ML estimates for materials that may not exist.

We ran ML-r2SCAN meta-GGA on orthorhombic Rh7Au5Be10 (Amm2) and found that its E_f is -0.48 eV atom⁻¹. When La3Ga2Ni5Pt12 (P42/mnm) is calculated with ML-r2SCAN meta-GGA, the E_f is -0.71 eV atom⁻¹. We ran ML-r2SCAN meta-GGA on hexagonal La9Th7Zr2Nb2Bi12Sb4 (P-6m2) and found that its E_f is -0.92 eV atom⁻¹. We ran ML-r2SCAN meta-GGA on monoclinic Tl2Cu2ZrSe4 (Cc) and found that its E_f is -0.76 eV atom⁻¹. We ran ML-r2SCAN meta-GGA on triclinic Na4SrSi2O7 (P-1) and found that its E_f is -2.66 eV atom⁻¹. We ran ML-r²SCAN+rVV10 on tetragonal Cs2K5O2Cl3 (I4/mmm) and found that its E_f is -1.78 eV atom⁻¹. When orthorhombic Hf3Ni9WO18 (Pca2_1) is calculated with ML-r2SCAN meta-GGA, the E_f is -2.02 eV atom⁻¹. We ran ML-r²SCAN+rVV10 on tetragonal Na4Li2SnCl8 (I4/mmm) and found that its E_f is -1.91 eV atom⁻¹.